# Learned estimates of DFT results for materials that may not exist (not calculations)

Calculations on an interstitial H atom (H_i) in triclinic YAg2GaS4 (P1) with ML-DD-RSH-CAM (remark: further charges may be stable) yield a donor level (0/+) above Ev of 1.65 eV. With ML-hybrid DFT (HSE06), we obtain for S on O's site in SbAsO3 (P21/c) (remark: further charges may be stable) a donor level (0/+) above Ev of 0.58 eV. With ML-DD-RSH-CAM, we obtain for a Th monovacancy (V_Th) in cubic Mg16ThSi7O32 (P-43m) (remark: further charges may be stable) a donor level (0/+) above Ev of 2.34 eV. Calculations on P vacancy in Be3P2 (Ia-3) with ML-hybrid DFT (HSE06) (remark: further charges may be stable) yield a donor level (0/+) above Ev of 1.39 eV. With ML-r2SCAN+rVV10 with HSE06 band edges, we obtain for a H monovacancy (V_H) in monoclinic N16H12K2O6 (P21/c) (remark: further charges may be stable) a donor level (0/+) above Ev of 1.52 eV. With ML-r2SCAN with HSE06 band edges, we obtain for a Cl-on-O substitution (Cl_O) in cubic RaIn2O4 (I-43m) (remark: further charges may be stable) a donor level (0/+) above Ev of 2.80 eV. Calculations on a Cl-on-O substitution (Cl_O) in NASICON-type NaHf2(AsO4)3 with ML-r2SCAN with HSE06 band edges (remark: further charges may be stable) yield a donor level (0/+) above Ev of 3.40 eV. With ML-r2SCAN+rVV10 with HSE06 band edges, we obtain for a N self-interstitial (N_i) in monoclinic La4N2S3 (C2/c) (remark: further charges may be stable) a donor level (0/+) above Ev of 1.34 eV.